La8CoPt2 (C2/m), Pt–Co antisite pair, charge: 0 | ML-r2SCAN | site-exchange energy for two neighboring atoms 0.13 eV